1. Cu2ThP2 (P-3m1, No. 164): ML-r2SCAN+rVV10 bulk modulus 116 GPa
2. PdTaN3 (Cmcm, No. 63): ML-r2SCAN plasma frequency 1.95 eV
3. Be17Mn2(10-11) surface (P3m1, No. 156): ML-r2SCAN work function 4.59 eV
4. RhSb2 (P31m): ML-r2SCAN resistivity at 300 K 47 μΩ cm
5. crystalline Nb3ZrN4/amorphous ZrO2 interface, with 7 interfacial O atoms per nm²: ML-r2SCAN (remark: a learned potential made the glass; this method failed a lab check) effective work function 4.73 eV
6. C6H10N18Pd2 (P-1, No. 2): ML-r2SCAN+rVV10 hole mass 5.7 m_e
7. Zr2Ba3S7 (C2, No. 5): ML-HSE06 estimated band gap 1.49 eV
8. K5AsO6 (C2/m): ML-HSE06 estimated band gap 3.13 eV